crystal; space group; system; method; remark; result
Ba5Mg5Ga12O28; Aea2; Si on Ga's site; an ML model of the study of a defect (r²SCAN, against HSE06's band edges, with one trapped carrier's self-interaction removed); further charges may be stable; defect's formation energy in mid-gap, under the growth that favours it -0.96 eV
In₃YO₆; R3̄; F_{O}, at the allowed chemical potentials that minimize its formation energy; ML-r²SCAN with HSE06 band edges; further charges may be stable; formation energy with Fermi level in mid gap -1.02 eV
K₂PdAs₂S₅; Cmcm; v_{S}, at the allowed chemical potentials that minimize its formation energy; ML-r²SCAN+rVV10 with HSE06 band edges; further charges may be stable; formation energy with Fermi level in mid gap 0.94 eV
BeO (beryllium monoxide); P4₂/mnm; Mg_{Be}, at the allowed chemical potentials that minimize its formation energy; ML-r²SCAN with HSE06 band edges; further charges may be stable; formation energy with Fermi level in mid gap 1.48 eV
Y₃TaO₇; C222₁; Hᵢ, at the allowed chemical potentials that minimize its formation energy; ML-r²SCAN with HSE06 band edges; further charges may be stable; formation energy with Fermi level in mid gap 0.73 eV
stannite Cu₂BeSnS₄; -; In_{Sn}, at the allowed chemical potentials that minimize its formation energy; ML-r²SCAN with HSE06 band edges; further charges may be stable; formation energy with Fermi level in mid gap 0.36 eV
CuAlTe2; I-42d; Cu vacancy, in the growth that favours it most; ML-r²SCAN+rVV10 with HSE06 band edges; further charges may be stable; formation energy with Fermi level in mid gap -0.62 eV
CuBe₂GaS₄; I4̄2m; Mg_{Ga}; an ML model of the study of a defect (r²SCAN, against HSE06's band edges); further charges may be stable; defect's formation energy in mid-gap, under the growth that favours it -0.08 eV
La4Si2O7Se3; I41/amd; F on Se's site, in the growth that favours it most; ML-r²SCAN with HSE06 band edges; further charges may be stable; formation energy with Fermi level in mid gap 0.48 eV
ordered SiTe₁.₂₅Se₀.₇₅; Cmc2₁; Hᵢ; an ML model of the study of a defect (r²SCAN+rVV10, against HSE06's band edges); further charges may be stable; defect's formation energy in mid-gap, under the growth that favours it 1.43 eV
BaSiN2; Cmce; S on N's site, in the growth that favours it most; ML-r²SCAN with HSE06 band edges; further charges may be stable; formation energy with Fermi level in mid gap 3.29 eV
SbPO₄ (antimony orthophosphate); P2₁/c; Pᵢ, at the allowed chemical potentials that minimize its formation energy; ML-r²SCAN with HSE06 band edges; further charges may be stable; formation energy with Fermi level in mid gap 4.24 eV
In₃AsP₂; Cmc2₁; Bᵢ; an ML model of the study of a defect (r²SCAN, against HSE06's band edges); further charges may be stable; defect's formation energy in mid-gap, under the growth that favours it 3.76 eV
Be2SnGeAs4; I-4; Li on Be's site; an ML model of the study of a defect (r²SCAN, against HSE06's band edges); further charges may be stable; defect's formation energy in mid-gap, under the growth that favours it 0.45 eV
ordered La₂Te₂.₂₅S₀.₇₅; P1̄; v_{Te}, at the allowed chemical potentials that minimize its formation energy; ML-r²SCAN+rVV10 with HSE06 band edges; further charges may be stable; formation energy with Fermi level in mid gap 0.51 eV
Sr₄Ta₂O₉; P2₁/c; Oᵢ, at the allowed chemical potentials that minimize its formation energy; ML-r²SCAN with HSE06 band edges; further charges may be stable; formation energy with Fermi level in mid gap 1.22 eV
Sn₃O₄ (tritin tetraoxide); P2₁/c; Fᵢ; an ML model of the study of a defect (r²SCAN+rVV10, against HSE06's band edges); further charges may be stable; defect's formation energy in mid-gap, under the growth that favours it 1.23 eV
BaGa₂Al₂Se₇; Pmn2₁; K_{Ba}, at the allowed chemical potentials that minimize its formation energy; ML-r²SCAN with HSE06 band edges; further charges may be stable; formation energy with Fermi level in mid gap -0.20 eV
Mg₂CdTe₃; Cc; Au_{Mg}; an ML model of the study of a defect (r²SCAN+rVV10, against HSE06's band edges, with one trapped carrier's self-interaction removed); further charges may be stable; defect's formation energy in mid-gap, under the growth that favours it 0.74 eV
K₂AgNbS₄; Fddd; Ba_{K}, at the allowed chemical potentials that minimize its formation energy; ML-r²SCAN with HSE06 band edges; further charges may be stable; formation energy with Fermi level in mid gap 0.73 eV
KSbTeS; Imm2; C_{S}, at the allowed chemical potentials that minimize its formation energy; ML-r²SCAN with HSE06 band edges; further charges may be stable; formation energy with Fermi level in mid gap 4.09 eV
La₃ScSe₆; Pnnm; La_{Se}, at the allowed chemical potentials that minimize its formation energy; ML-r²SCAN with HSE06 band edges; further charges may be stable; formation energy with Fermi level in mid gap 1.76 eV
CdTe; F-43m; Te vacancy, in the growth that favours it most; ML-r²SCAN with HSE06 band edges; further charges may be stable; formation energy with Fermi level in mid gap 1.64 eV
K₃TaTeSe₃; R3m; Ruᵢ; an ML model of the study of a defect (r²SCAN+rVV10, against HSE06's band edges); further charges may be stable; defect's formation energy in mid-gap, under the growth that favours it 2.90 eV
ZnAs₂ (zinc diarsenide); I4₁22; Rhᵢ; an ML model of the study of a defect (r²SCAN+rVV10, against HSE06's band edges); further charges may be stable; defect's formation energy in mid-gap, under the growth that favours it 2.01 eV
InAl3N4; Cm; Pd on Al's site; an ML model of the study of a defect (r²SCAN, against HSE06's band edges); further charges may be stable; defect's formation energy in mid-gap, under the growth that favours it 5.54 eV
ordered Hg₀.₂₅Zn₀.₇₅Te; P4̄m2; Te_{Hg}, at the allowed chemical potentials that minimize its formation energy; ML-r²SCAN+rVV10 with HSE06 band edges; further charges may be stable; formation energy with Fermi level in mid gap 1.46 eV
Sr₂TmNbO₆; Fm3̄m; v_{Sr}, at the allowed chemical potentials that minimize its formation energy; ML-r²SCAN with HSE06 band edges; further charges may be stable; formation energy with Fermi level in mid gap 0.38 eV
SrZnSb₂O₇; P1̄; v_{Zn}, at the allowed chemical potentials that minimize its formation energy; ML-r²SCAN with HSE06 band edges; further charges may be stable; formation energy with Fermi level in mid gap 3.59 eV
WSe₂ (tungsten(IV) selenide); P6₃/mmc; Hᵢ; an ML model of the study of a defect (r²SCAN+rVV10, against HSE06's band edges); further charges may be stable; defect's formation energy in mid-gap, under the growth that favours it 1.71 eV
CaS (calcium monosulfide); Fm3̄m; Znᵢ, at the allowed chemical potentials that minimize its formation energy; ML-r²SCAN with HSE06 band edges; further charges may be stable; formation energy with Fermi level in mid gap 2.13 eV
AlY3O6; C2; Al on Y's site, in the growth that favours it most; ML-r²SCAN with HSE06 band edges; further charges may be stable; formation energy with Fermi level in mid gap 1.64 eV